Estimates, from a fitted model

Table. ML-estimated direct bandgap [electron volts].
Si6As (#166) 1.36
Cd(SbS2)2 2.00
Tl2TeBr5.3Cl0.7 2.55
Mn3Fe2O8 1.66
KBaAsS4 3.03
BaTiN2 1.85
Ca6Ta2Mn7O18 3.05
Mn5Ga4SiO13 3.52
YVZnFeO6 2.26
DyCuAgSe3 1.51
Sr3Ge5O13 5.20
Sn0.49Ga0.51Te 0.56
Li3CeCl6 (#225) 3.74
Sr0.3Eu0.7H2 1.91
Na2Mg3GeAs4 1.64
GeS0.77Se0.23 1.48
NiO6Pr2Ru 0.98
CoIn2Se4 1.29
Pb0.6Sr0.4Ti0.995Mn0.005O3 (#99) 3.51
Gd2AgSbS5 1.96
K4Zr3Te9 0.51
Rb2In2SeO3 2.84
RuSi3P3 1.84
AlP3I3N3Cl6 3.72